Estimates, from a fitted model

# ML-estimated melting point [K]; ML-estimated modulus of rigidity [GPa]
P4/nmm TbOBr = 1600, 28.8
Ibam Sm<sub>2</sub>Cl<sub>3</sub>N = 1300, 24.4
TlSn<sub>2</sub>Br<sub>5</sub> = 560, 8.8
Cs<sub>5</sub>Mn<sub>2</sub>Br<sub>9</sub> = 770, 6.3
Rb<sub>5</sub>N<sub>3</sub> = 650, 7.2
Ca<sub>3</sub>Si<sub>10</sub>B<sub>10</sub> = 1700, 82
LaMn2 = 1200, 24.3
ZrV<sub>7</sub> = 1900, 37.4
Cmcm RbPrZnSe<sub>3</sub> = 1400, 15.9
LuNiN<sub>2</sub> = 1800, 99
Rb<sub>1.9</sub>Cs<sub>0.1</sub>TeBr<sub>6</sub> = 970, 7.2
I4/mmm EuF<sub>4</sub> = 900, 24.1
SrRh<sub>2</sub>O<sub>4</sub> = 1900, 70
Na<sub>3</sub>MoN<sub>3</sub> = 1000, 26.9
Eu<sub>6</sub>Mn<sub>2</sub>Ge<sub>5</sub> = 1400, 30.8
Fd-3m LaSn<sub>2</sub> = 1400, 28.4